Estimates from a network trained on simulations for known or invented materials:

crystal	method	remark	V$_{t}$ shift [V]
amorphous SiO$_{2}$–HfO$_{2}$ dielectric stack incorporating a layer of Pb–Sc–O with cation fractions of 75% Pb and 25% Sc	ML-r2SCAN	a learned potential made the glass; this method failed a lab check; the HfO2 is largely crystalline	-0.759
amorphous SiO2/HfO2 with an oxide layer of 50% Nb and 50% Ra	ML-r2SCAN	a learned potential made the glass; this method failed a lab check; the HfO2 is largely crystalline	-0.772
amorphous SiO2/HfO2 with an oxide layer of 50% Ce and 50% Na	ML-r2SCAN	a learned potential made the glass; this method failed a lab check; the HfO2 is largely crystalline	-0.973
amorphous SiO$_{2}$–HfO$_{2}$ dielectric stack incorporating a layer of Ca–In–O with cation fractions of 50% Ca and 50% In	ML-r2SCAN	a learned potential made the glass; this method failed a lab check; the HfO2 is largely crystalline	-0.582
a-SiO$_{2}$/a-HfO$_{2}$ interface with GeO_x interlayer	ML-r2SCAN	a learned potential made the glass; this method failed a lab check; the HfO2 is largely crystalline	-0.060
amorphous SiO$_{2}$–HfO$_{2}$ dielectric stack incorporating a layer of Zr–Sr–O with cation fractions of 75% Zr and 25% Sr	ML-r2SCAN	a learned potential made the glass; this method failed a lab check; the HfO2 is largely crystalline	-0.417
amorphous SiO$_{2}$–HfO$_{2}$ dielectric stack incorporating a layer of Sm–Sr–O with cation fractions of 50% Sm and 50% Sr	ML-r2SCAN	a learned potential made the glass; this method failed a lab check; the HfO2 is largely crystalline	-0.892
amorphous SiO$_{2}$–HfO$_{2}$ dielectric stack incorporating a layer of Ca–Dy–O with cation fractions of 50% Ca and 50% Dy	ML-r2SCAN	a learned potential made the glass; this method failed a lab check; the HfO2 is largely crystalline	-0.663
amorphous SiO$_{2}$–HfO$_{2}$ dielectric stack incorporating a layer of Ga–Nb–O with cation fractions of 50% Ga and 50% Nb	ML-r2SCAN	a learned potential made the glass; this method failed a lab check; the HfO2 is largely crystalline	0.001
amorphous SiO$_{2}$–HfO$_{2}$ dielectric stack incorporating a layer of Bi–Sr–O with cation fractions of 50% Bi and 50% Sr	ML-r2SCAN	a learned potential made the glass; this method failed a lab check; the HfO2 is largely crystalline	-1.039
amorphous SiO$_{2}$–HfO$_{2}$ dielectric stack incorporating a layer of Tm–La–O with cation fractions of 50% Tm and 50% La	ML-r2SCAN	a learned potential made the glass; this method failed a lab check; the HfO2 is largely crystalline	-0.458
amorphous SiO2/HfO2 with an oxide layer of 75% Pm and 25% Nd	ML-r2SCAN	a learned potential made the glass; this method failed a lab check; the HfO2 is largely crystalline	-0.561
amorphous SiO2/HfO2 with an oxide layer of 75% Yb and 25% Sc	ML-r2SCAN	a learned potential made the glass; this method failed a lab check; the HfO2 is largely crystalline	-0.225
amorphous SiO$_{2}$–HfO$_{2}$ dielectric stack incorporating a layer of Be–Ta–O with cation fractions of 50% Be and 50% Ta	ML-r2SCAN	a learned potential made the glass; this method failed a lab check; the HfO2 is largely crystalline	0.017
amorphous SiO2/HfO2 with an oxide layer of 75% Te and 25% V	ML-r2SCAN	a learned potential made the glass; this method failed a lab check; the HfO2 is largely crystalline	-0.799
amorphous SiO$_{2}$–HfO$_{2}$ dielectric stack incorporating a layer of Pr–Pm–O with cation fractions of 75% Pr and 25% Pm	ML-r2SCAN	a learned potential made the glass; this method failed a lab check; the HfO2 is largely crystalline	-0.602
amorphous SiO2/HfO2 with an oxide layer of 75% P and 25% Al	ML-r2SCAN	a learned potential made the glass; this method failed a lab check; the HfO2 is largely crystalline	-0.281
amorphous SiO2/HfO2 with an oxide layer of 75% Te and 25% La	ML-r2SCAN	a learned potential made the glass; this method failed a lab check; the HfO2 is largely crystalline	-0.728
amorphous SiO2/HfO2 with an oxide layer of Pm	ML-r2SCAN	a learned potential made the glass; this method failed a lab check; the HfO2 is largely crystalline	-0.546
amorphous SiO$_{2}$–HfO$_{2}$ dielectric stack incorporating a layer of Gd–Mg–O with cation fractions of 50% Gd and 50% Mg	ML-r2SCAN	a learned potential made the glass; this method failed a lab check; the HfO2 is largely crystalline	-0.408
amorphous SiO$_{2}$–HfO$_{2}$ dielectric stack incorporating a layer of Ta–Ho–O with cation fractions of 50% Ta and 50% Ho	ML-r2SCAN	a learned potential made the glass; this method failed a lab check; the HfO2 is largely crystalline	-0.149
amorphous SiO$_{2}$–HfO$_{2}$ dielectric stack incorporating a layer of Ac–Gd–O with cation fractions of 75% Ac and 25% Gd	ML-r2SCAN	a learned potential made the glass; this method failed a lab check; the HfO2 is largely crystalline	-0.579
amorphous SiO$_{2}$–HfO$_{2}$ dielectric stack incorporating a layer of Gd–Nd–O with cation fractions of 75% Gd and 25% Nd	ML-r2SCAN	a learned potential made the glass; this method failed a lab check; the HfO2 is largely crystalline	-0.485
amorphous SiO$_{2}$–HfO$_{2}$ dielectric stack incorporating a layer of Tb–Tm–O with cation fractions of 50% Tb and 50% Tm	ML-r2SCAN	a learned potential made the glass; this method failed a lab check; the HfO2 is largely crystalline	-0.329
amorphous SiO$_{2}$–HfO$_{2}$ dielectric stack incorporating a layer of Al–Sn–O with cation fractions of 50% Al and 50% Sn	ML-r2SCAN	a learned potential made the glass; this method failed a lab check; the HfO2 is largely crystalline	0.047
ThO_x-inserted amorphous SiO$_{2}$/HfO$_{2}$ at a cation dose of 10.9×10¹⁴ cm⁻²	ML-r2SCAN	a learned potential made the glass; this method failed a lab check; the HfO2 is largely crystalline	-0.413
amorphous SiO2/HfO2 with an oxide layer of 50% Sr and 50% Zr, at 3.6×10¹⁴ cations/cm²	ML-r2SCAN	a learned potential made the glass; this method failed a lab check; the HfO2 is largely crystalline	-0.695
amorphous SiO2/HfO2 with an oxide layer of Ge, at 10.9×10¹⁴ cations/cm²	ML-r2SCAN	a learned potential made the glass; this method failed a lab check; the HfO2 is largely crystalline	-0.060
amorphous SiO$_{2}$–HfO$_{2}$ dielectric stack incorporating a layer of Ba–Sn–O with cation fractions of 50% Ba and 50% Sn	ML-r2SCAN	a learned potential made the glass; this method failed a lab check; the HfO2 is largely crystalline	-0.796
amorphous SiO$_{2}$–HfO$_{2}$ dielectric stack incorporating a layer of Li–Yb–O with cation fractions of 50% Li and 50% Yb	ML-r2SCAN	a learned potential made the glass; this method failed a lab check; the HfO2 is largely crystalline	-0.653
amorphous SiO$_{2}$–HfO$_{2}$ dielectric stack incorporating a layer of Sr–Te–O with cation fractions of 75% Sr and 25% Te	ML-r2SCAN	a learned potential made the glass; this method failed a lab check; the HfO2 is largely crystalline	-1.024
TeO_x-inserted amorphous SiO$_{2}$/HfO$_{2}$ at a cation dose of 10.9×10¹⁴ cm⁻²	ML-r2SCAN	a learned potential made the glass; this method failed a lab check; the HfO2 is largely crystalline	-0.913